{"compound": "orthorhombic Na₂Mg₂RuH₈", "space_group": "Pbam", "method": "ML-r2SCAN", "formation energy [eV/atom]": -0.37}
{"compound": "MgCaO2", "space_group": "C2/m", "method": "ML-r2SCAN+U", "formation energy [eV/atom]": -3.05}